Tb3ScN2 (P63/mmc) by ML-r²SCAN (remark: 4f levels left out) -> estimated band gap 0.00 eV
ordered Zr6Al1.5Ga0.5Sb3 (R-3c, No. 167), migration of the Zr vacancy, path: the easiest by ML-r2SCAN on a learned potential's paths -> migration barrier 1.95 eV